Approximate values from a learned model for known or invented materials (not simulated directly):

K2HfGeO5 (space group P4/nmm) by ML-r2SCAN => shear modulus of elasticity 47 GPa